Estimated by a model fitted to DFT

According to ML-estimated r2SCAN+rVV10, tetragonal TiAl(110)/hexagonal Ru₂B₃(101̄2) has a work of separation of 4.45 J/m2.
According to ML-estimated r2SCAN+rVV10, hexagonal Os(101̄0)/hexagonal Nb₃Se₄(112̄0) has a work of separation of 2.15 J/m2.
At the ML-estimated r2SCAN+rVV10 level, cubic ThO₂(111)/cubic Na₂S(111) shows a work of separation of 0.28 J/m2.
According to ML-estimated r2SCAN+rVV10, orthorhombic Ag₃Sn(100)/hexagonal Ti(0001) has a work of separation of 3.16 J/m2.
According to ML-estimated r2SCAN+rVV10, rhombohedral RbHoS₂(0001)/orthorhombic Ca₃GeO(110) has a work of separation of 0.37 J/m2.
At the ML-estimated r2SCAN+rVV10 level, hexagonal Ni₃N(0001)/hexagonal Tm(0001) shows a work of separation of 4.72 J/m2.
At the ML-estimated r2SCAN+rVV10 level, Imm2 Cu2GeTe3(101) on P63/mmc Pm(0001) shows a work of separation of 2.28 J/m2.
According to ML-estimated r2SCAN+rVV10, TaN(101̄0) (P6̄m2)/orthorhombic BaZnF₄(010) (remark: this method failed a lab check: work of separation) has a work of separation of 0.55 J/m2.